At the ML-r²SCAN level, amorphous Ta2O5–Ga2O3–La2O3 (58 mol% Ta2O5, 32 mol% Ga2O3, 10 mol% La2O3) (remark: a learned potential made the glass) shows an εs of 16.
At the ML model of a dielectric-dependent hybrid + spin-orbit coupling level, a KTa0.75Sb0.25O3/YAl0.75Sc0.25O3 heterostructure on a (001) BiAl0.75Sc0.25O3 substrate (remark: this method failed a lab check) shows a conduction-band edge of the second layer above that of the first layer of 3.0 eV.